Compound, Symmetry, Functional, Result
Li12Sb3Pd14Pt7, "C2/m, No. 12", ML-r2SCAN, root-mean-square Fermi velocity 4.31 ×10⁵ m/s
RbO2, "P3m1, No. 156", ML-r2SCAN, elastic modulus (E) 25.0 GPa
Ru3Ir, "P-6m2, No. 187", ML-r2SCAN, magnetization 0.037 T
ScPd2InGa2, "I-4, No. 82", ML-r2SCAN, Debye temp. (from avg. phonon frequency) 270 K
Pu4YAsS2, P2/m, ML-r²SCAN+rVV10, ρλ product along the best axis 40.1 ×10⁻¹⁶ Ω m²
PrTaO4, P21/c, ML-r2SCAN, highest zone-center longitudinal optical phonon frequency 843 cm^-1
Ti4CN2, "P3121, No. 152", ML-PBEsol, total magnetic moment per atom 0.000 μB/atom
Sc2Te2Se, "R3m, No. 160", ML-r²SCAN and r²SCAN+rVV10, optical reflectivity at photon energies below Eg 0.271